TiNi<sub>2</sub>ZnAl<sub>4</sub> [I4/mmm]; ML-r²SCAN; mean sound speed: 4.56 km/s
Ga<sub>3</sub>Ni<sub>20</sub>Au<sub>9</sub> [P-4m2]; ML-r²SCAN; mean sound speed: 2.27 km/s
Ba<sub>5</sub>Sc<sub>4</sub>TeO<sub>14</sub> [P4/mnc]; ML-r²SCAN; mean sound speed: 3.96 km/s
NaTiAs<sub>2</sub>O<sub>7</sub> [P2<sub>1</sub>/c]; ML-r2SCAN+U; mean sound speed: 3.43 km/s
Be<sub>3</sub>Se [P4<sub>2</sub>/nbc]; ML-r²SCAN; mean sound speed: 3.55 km/s
Nb<sub>2</sub>Te<sub>3</sub> [P2<sub>1</sub>/m]; ML-r2SCAN+rVV10; mean sound speed: 2.36 km/s
Ba<sub>3</sub>CaF<sub>8</sub> [I4/mmm]; ML-r²SCAN; mean sound speed: 2.70 km/s
MgZr<sub>2</sub>Sc<sub>3</sub>Sn<sub>2</sub> [P2/c]; ML-r²SCAN; mean sound speed: 3.04 km/s
Ca6Ga5Ag6Au4 [I4mm]; ML-r²SCAN; mean sound speed: 1.93 km/s
Al<sub>2</sub>Ge<sub>2</sub>H<sub>9</sub>C<sub>5</sub>O<sub>10</sub> [C222]; ML-r²SCAN; mean sound speed: 3.26 km/s
Se7H7MgNO6 [C2/c]; ML-r2SCAN+rVV10; mean sound speed: 1.99 km/s
SrBi2IrO8 [Cmmm]; ML-r²SCAN; mean sound speed: 2.75 km/s
MgPdSn<sub>2</sub>Si<sub>2</sub> [Cmmm]; ML-r²SCAN; mean sound speed: 2.29 km/s
La<sub>2</sub>Cu<sub>4</sub>AlGe<sub>3</sub> [P-4m2]; ML-r²SCAN; mean sound speed: 3.14 km/s
Y<sub>8</sub>CoCu<sub>3</sub>Si<sub>9</sub>Sn<sub>3</sub> [Cm]; ML-r²SCAN; mean sound speed: 3.60 km/s
Ba<sub>2</sub>CaMg<sub>2</sub>MoO<sub>8</sub> [C2/c]; ML-r²SCAN; mean sound speed: 3.86 km/s